ML estimates

At the ML-r²SCAN level, trigonal HfTi$_2$N$_3$ [P$\bar{3}$1m] shows a shear modulus of 185 GPa.
At the ML-r²SCAN level, monoclinic Al$_8$Mn$_2$Ti [C2/m] shows a shear modulus of 63 GPa.
According to ML-r²SCAN, hexagonal La$_2$Ga$_6$Ge$_3$ [P$\bar{6}$2m] has a shear modulus of 27.5 GPa.
At the ML-r²SCAN level, tetragonal CdCuSiAg$_2$S$_6$O$_8$ [I$\bar{4}$] shows a shear modulus of 11.2 GPa.
At the ML-r²SCAN level, trigonal La$_{24}$Mg$_3$In$_3$Ga [P$\bar{3}$m1] shows a shear modulus of 17.5 GPa.
According to ML-r²SCAN, TiNi4Zn3 [P4/mmm] has a shear modulus of 62 GPa.
At the ML-r²SCAN level, orthorhombic La$_5$ZrPd$_6$ [Immm] shows a shear modulus of 18.7 GPa.
According to ML-r²SCAN, tetragonal PrCoInH [P4/nmm] has a shear modulus of 35.9 GPa.
According to ML-r²SCAN+U, orthorhombic TlNO$_3$ [Pnma] has a shear modulus of 9.1 GPa.
At the ML-r²SCAN level, hexagonal Zr$_2$Ir$_3$Al [P6$_3$/mmc] shows a shear modulus of 91 GPa.
At the ML-r²SCAN level, Co6ErGe6 [No. 191] shows a shear modulus of 106 GPa.
According to ML-r²SCAN, tetragonal Ti$_5$Zn$_2$Al [I4/mmm] has a shear modulus of 61 GPa.
According to ML-r²SCAN+rVV10, orthorhombic Cs$_2$HgSn$_3$S$_8$ [P2$_1$2$_1$2$_1$] has a shear modulus of 9.7 GPa.
According to ML-r²SCAN, trigonal NbMo$_2$Tc$_3$ [P$\bar{3}$m1] has a shear modulus of 116 GPa.
According to ML-GGA-PBEsol, trigonal Pd$_5$Si [P$\bar{3}$m1] has a shear modulus of 48.5 GPa.
At the ML-r²SCAN level, SrMo2O6 [P-1] shows a shear modulus of 46.7 GPa.